# A fitted model's guesses for possibly hypothetical materials (not calculations)

1. orthorhombic Y-Pd-Cu compound Y2Pd5Cu5 (Pmmm): ML-r2SCAN plasma frequency 4.50 eV